Neural-network predictions for known or invented materials (not calculations)

At the ML-r²SCAN with spin–orbit coupling level, CaFe2ZrO6 (R3) shows an electronic band gap at the r2SCAN+SOC level of 2.08 eV.

According to ML-r²SCAN with spin–orbit coupling, LiAgHfF6 (P-31c) has an electronic band gap at the r2SCAN+SOC level of 3.65 eV.